amorphous SnWGaOx (Sn:W:Ga = 49:28:23) was studied in ML-r²SCAN+rVV10 (remark: a learned potential made the glass), where its mass density (ρ) equals 6.2 g/cm^3.